* Sr4Ag (I4/m): ML-r²SCAN permittivity at 633 nm (ε1) -8
* Nb3B4 (niobium boride) (Immm): ML-r²SCAN permittivity at 633 nm (ε1) 1
* Ti4Cr3Si3B (P4/mmm): ML-r²SCAN permittivity at 633 nm (ε1) 5
* intermetallic HfZr2Ti8 (C2/m): ML-r²SCAN permittivity at 633 nm (ε1) -2